{"formula": "amorphous Co₈₀Ti₁₄P₆", "xc": "ML-r²SCAN", "remark": "a learned potential made the glass; the modulus is about 15% above a fully relaxed glass's", "elastic modulus (E) [GPa]": 156}
{"formula": "amorphous B₆₆Si₃₄ (2.346 g/cc)", "xc": "ML-r²SCAN+rVV10", "remark": "a learned potential made the glass", "elastic modulus (E) [GPa]": 192}
{"formula": "amorphous BaO-Ta₂O₅-Al₂O₃ (molar ratio 57.1:27.9:15)", "xc": "ML-r²SCAN+rVV10", "remark": "a learned potential made the glass", "elastic modulus (E) [GPa]": 60}
{"formula": "amorphous Co₆₃Fe₂₅B₁₂", "xc": "ML-r²SCAN", "remark": "a learned potential made the glass; the modulus is about 15% above a fully relaxed glass's", "elastic modulus (E) [GPa]": 164}
{"formula": "amorphous B₀.₃₅Si₀.₃₃Nb₀.₃₂O₁.₆₇N₀.₂₁", "xc": "ML-r²SCAN+rVV10", "remark": "a learned potential made the glass", "elastic modulus (E) [GPa]": 61}
{"formula": "amorphous Al₀.₄₅Hf₀.₃₃Zr₀.₁₆Y₀.₀₆O₀.₆₈N₀.₇₁", "xc": "ML-r²SCAN+rVV10", "remark": "a learned potential made the glass", "elastic modulus (E) [GPa]": 160}
{"formula": "amorphous C₇₂Si₂₃Ta₅ (2.921 g/cc)", "xc": "ML-r²SCAN+rVV10", "remark": "a learned potential made the glass", "elastic modulus (E) [GPa]": 324}
{"formula": "amorphous Se₈₃Te₁₁As₆", "xc": "ML-r²SCAN+rVV10", "remark": "a learned potential made the glass", "elastic modulus (E) [GPa]": 12.9}
{"formula": "amorphous Ge₃₇S₂₈Te₂₀Hf₁₅", "xc": "ML-r²SCAN+rVV10", "remark": "a learned potential made the glass", "elastic modulus (E) [GPa]": 39.6}
{"formula": "amorphous Te₅₄Ge₃₁Se₁₅", "xc": "ML-r²SCAN+rVV10", "remark": "a learned potential made the glass", "elastic modulus (E) [GPa]": 20.3}
{"formula": "amorphous La₂O₃-HfO₂ (molar ratio 65.3:34.7)", "xc": "ML-r²SCAN+rVV10", "remark": "a learned potential made the glass", "elastic modulus (E) [GPa]": 87}
{"formula": "amorphous SiO₂-B₂O₃-P₂O₅ (molar ratio 64.9:31.1:4.1)", "xc": "ML-r²SCAN+rVV10", "remark": "a learned potential made the glass", "elastic modulus (E) [GPa]": 41.4}
{"formula": "amorphous Zr₅₃H₂₆N₂₁ (1.966 g/cc)", "xc": "ML-r²SCAN+rVV10", "remark": "a learned potential made the glass", "elastic modulus (E) [GPa]": 120}
{"formula": "amorphous P₂O₅-SiO₂ (molar ratio 62.6:37.4)", "xc": "ML-r²SCAN+rVV10", "remark": "a learned potential made the glass", "elastic modulus (E) [GPa]": 55}
{"formula": "amorphous Ge9As7Se68Te16", "xc": "ML-r²SCAN+rVV10", "remark": "a learned potential made the glass", "elastic modulus (E) [GPa]": 14.3}
{"formula": "amorphous Fe₄₈Sr₃₃B₁₉", "xc": "ML-r²SCAN", "remark": "a learned potential made the glass; the modulus is about 15% above a fully relaxed glass's", "elastic modulus (E) [GPa]": 40.7}
{"formula": "amorphous Ge21In27Te38Se14", "xc": "ML-r²SCAN+rVV10", "remark": "a learned potential made the glass", "elastic modulus (E) [GPa]": 29.8}
{"formula": "amorphous Hf₀.₃₄Al₀.₂₉Zr₀.₂₂Si₀.₁₅O₀.₉₃N₀.₆₂", "xc": "ML-r²SCAN+rVV10", "remark": "a learned potential made the glass", "elastic modulus (E) [GPa]": 156}
{"formula": "amorphous Mg₀.₇Sr₀.₁₈Si₀.₁₂O₀.₅N₀.₄₁", "xc": "ML-r²SCAN+rVV10", "remark": "a learned potential made the glass", "elastic modulus (E) [GPa]": 107}
{"formula": "amorphous Ni₅₅Al₂₉W₁₆", "xc": "ML-r²SCAN", "remark": "a learned potential made the glass; the modulus is about 15% above a fully relaxed glass's", "elastic modulus (E) [GPa]": 148}
{"formula": "amorphous Te₆₂Hf₂₃Se₁₅", "xc": "ML-r²SCAN+rVV10", "remark": "a learned potential made the glass", "elastic modulus (E) [GPa]": 26.8}
{"formula": "amorphous SiO₂-Ga₂O₃-B₂O₃ (molar ratio 82.4:12.9:4.7)", "xc": "ML-r²SCAN+rVV10", "remark": "a learned potential made the glass", "elastic modulus (E) [GPa]": 60}
{"formula": "a-Si0.74Sr0.14B0.12O0.844N0.637", "xc": "ML-r²SCAN+rVV10", "remark": "a learned potential made the glass", "elastic modulus (E) [GPa]": 105}
{"formula": "amorphous S34Ni24Se42", "xc": "ML-r²SCAN+rVV10", "remark": "a learned potential made the glass", "elastic modulus (E) [GPa]": 22.8}